AgF2 [Immm] | ML-r2SCAN+rVV10 | gap slope with pressure -19 meV/GPa
HgCd2Te2O [Cmc21] | ML-r2SCAN+rVV10 | gap slope with pressure 43 meV/GPa
Mg9Cd2HgSe8S4 [Imm2] | ML-r²SCAN | gap slope with pressure 52 meV/GPa
SrCaAuP [F-43m] | ML-r2SCAN+rVV10 | gap slope with pressure -20 meV/GPa
SrMgNiF6 [P-31c] | ML-r2SCAN+U | gap slope with pressure 10 meV/GPa
BaSrGe [P4/nmm] | ML-r²SCAN | gap slope with pressure -84 meV/GPa
CrTiNi2O6 [P21] | ML-r2SCAN+U | gap slope with pressure -3 meV/GPa
SrFePbCl3F3 [P-3m1] | ML-r2SCAN+U | gap slope with pressure 0 meV/GPa
MgGd2SnO6 [R3] | ML-r²SCAN | gap slope with pressure 40 meV/GPa
CaGaON [Pca21] | ML-r²SCAN | gap slope with pressure 46 meV/GPa
Na2HgSiTe3S [Cm] | ML-r²SCAN | gap slope with pressure -12 meV/GPa
Ca2ZnP2 [P63/mmc] | ML-r²SCAN | gap slope with pressure -19 meV/GPa
Cs2CuI4 [Pnma] | ML-r2SCAN+rVV10 | gap slope with pressure -129 meV/GPa
In2SiSe3 [P-1] | ML-r2SCAN+rVV10 | gap slope with pressure -182 meV/GPa
S10H16I4O6Pd [P-1] | ML-r2SCAN+rVV10 | gap slope with pressure -47 meV/GPa